Machine-learning estimates, not calculations

ML-predicted r²SCAN+rVV10 gives TiIr3(111) [Pm-3m] grown on NdTe(100) [Fm-3m] a separation work of 2.51 J m⁻².
ML-predicted r²SCAN+rVV10 gives LaH2(111) [Fm-3m] grown on KZnF3(100) [Pm-3m] (remark: this method failed a lab check: work of separation) a separation work of 1.03 J m⁻².
ML-predicted r²SCAN+rVV10 gives PdCoO2(01-12) [R-3m] grown on PtGe2(010) [Pnnm] a separation work of 1.74 J m⁻².
ML-predicted r²SCAN+rVV10 predicts that SrWO4(001) [I41/a] grown on Sr2ZnN2(001) [I4/mmm] has a separation work of 0.79 J m⁻².